# Predictions of a model fitted to DFT for known or invented materials (not simulated directly)

ML-r2SCAN+U predicts that a (210)-oriented surface of scandium indium oxide ScInO<sub>3</sub> (No. 62) (from the bulk band edges) has an ionization potential of 6.92 eV.